Estimated by a model fitted to DFT

tetragonal HgCdTe₂(112) [zincblende (110)]/cubic SnTe(110) interface by surrogate r2SCAN+rVV10 => interfacial work of separation 0.54 J/m^2
Zn(0001)/Nb₂C(011̄1) (anti-CdI2 structure) stack by surrogate r2SCAN+rVV10 (remark: this method has passed no lab check, and failed one on pairs that react) => interfacial work of separation 2.62 J/m^2
rhombohedral NiS(112̄0)/hexagonal MoP(0001) interface by surrogate r2SCAN+rVV10 => interfacial work of separation 3.77 J/m^2
orthorhombic La₃TaO₇(100)/cubic C(100) interface by surrogate r2SCAN+rVV10 => interfacial work of separation 1.33 J/m^2
body-centered cubic Na(110)/NaCl-type ThP(100) interface by surrogate r2SCAN+rVV10 => interfacial work of separation 0.64 J/m^2
P63/mmc NiAs(10-10) on Pm-3m LaPb3(100) by surrogate r2SCAN+rVV10 => interfacial work of separation 1.68 J/m^2
orthorhombic PtSi(100)/trigonal La₂O₂Se(0001) interface by surrogate r2SCAN+rVV10 (remark: this method failed a lab check: work of separation) => interfacial work of separation 1.82 J/m^2
cubic NaCl(100)/tetragonal ZnGeP₂(110) interface by surrogate r2SCAN+rVV10 => interfacial work of separation 0.28 J/m^2
cubic Ti₂C(111)/orthorhombic MoGe₂(001) interface by surrogate r2SCAN+rVV10 => interfacial work of separation 4.25 J/m^2
P63/mcm Ta5N6(0001) on P-3m1 Ba5Nb4O15(0001) by surrogate r2SCAN+rVV10 (remark: this method failed a lab check: work of separation) => interfacial work of separation 2.36 J/m^2
Pm-3m NbO(100) on Pm-3m TbMg(100) by surrogate r2SCAN+rVV10 => interfacial work of separation 2.93 J/m^2
FeB-type ZrGe(110)/face-centered cubic Pd(100) interface by surrogate r2SCAN+rVV10 => interfacial work of separation 4.02 J/m^2